Surrogate-model predictions

Formula; System; Functional; Remark; Result
hafnon, HfSiO4; 1NN complex of the In-on-Hf substitution with the C-on-O substitution; ML-predicted HSE06; shallow levels aren't counted; transition level above valence band (0/-1) 3.34 eV
Hf0.5Zr0.5O2 in hafnia's polar orthorhombic form, with Hf and Zr in alternate (001) planes; nearest-neighbor pair of Lu on the Zr site and Cu substituting for Zr; ML-HSE06; -; binding energy (positive if they attract) (Cu_Zr(+1) + Lu_Zr(0) → Cu_Zr–Lu_Zr(+1)) 0.88 eV
β-Ga2O3; nearest-neighbor pair of P in place of one Ga atom and B in place of one Ga atom; surrogate HSE06; -; binding energy at E_F = mid-gap 0.35 eV
wurtzite GaN; Ge at a site normally held by Ga paired with the I-on-N substitution at nearest-neighbour distance; ML-estimated HSE06; -; stabilization energy of the pair in Ge_Ga(+1) + I_N(0) → Ge_Ga–I_N(+1) 0.36 eV